# Output of a DFT surrogate (not simulated directly)

[ML-r2SCAN] Ca2ZrAl3 (Cmmm): highest plasma frequency ω_p in any direction = 3.61 eV
[ML-r2SCAN] MnFeGe (Amm2): highest plasma frequency ω_p in any direction = 3.98 eV